the titanium disulfide (0001) (P-3m1)/distrontium silicide (100) (Pnma) heterojunction was studied in ML-r2SCAN+rVV10 with HSE06 band edges, where its valence band step from the substrate to the film equals -0.1 eV. Within ML-r2SCAN+rVV10 with HSE06 band edges, the PZT 50/50 (100) (I4mm) [perovskite (110)]/strontium pyroniobate (010) (Cmc21) heterojunction is found to have a valence band step from the substrate to the film of 1.7 eV.